# Values estimated by a neural network for real and hypothetical materials

formula, symmetry, functional, mean electron effective mass [m_e]
lithium nitrate, #12, ML-r2SCAN+rVV10, 4.2